Estimates from a network trained on simulations for possibly hypothetical materials.

Q: What does ML-GW (G0W0@r2SCAN) give for ordered Mg0.25Hg0.75O [R-3m, #166]?
A: The predicted band gap is 1.80 eV.